Machine-learning estimates, not calculations

With ML-r2SCAN meta-GGA, we obtain for Pt interstitial migration in rhombohedral YOF (charge state +2) a migration barrier of 2.04 eV.